These calculated values have been blurred a little, so none is exact.

The approximate HSE metastable transition level ε(−/2−) measured down from the CBM for Sr_Hf-Sr_Hf in monoclinic HfO2 (P2_1/c) (remark: the host may rearrange around Sr_Hf–Sr_Hf(-2)) is about 4.4 eV.
Here the E(Si site, 6th atomic layer of Si0.75Ge0.25) − E(main interface site) for In in place of Ge or Si at the interface of Si on Si0.75Ge0.25(001) (1.66×10¹⁴ per cm²) (remark: the alloy is an ordered stand-in) is given by approximate r²SCAN as about 0.02 eV.
The conduction band offset E_c(film) − E_c(substrate) obtained with approximate r2SCAN+rVV10 with HSE06 band edges for SrCaSi(001)/hexagonal MoTe2(0001) is 0.18 eV.
The approximate HSE functional places the segregation energy relative to bulk germanium for substitutional C on the Ge site at the GaAs/Ge(001) interface (1.55×10¹⁴ atoms/cm²) at about -0.3 eV.
Using approximate r2SCAN with HSE06 band edges, we find that the Schottky barrier height for holes for a Ta3Sb/4H-SiC(000-1) Schottky junction (remark: this method failed its lab check) is 2.0 eV.
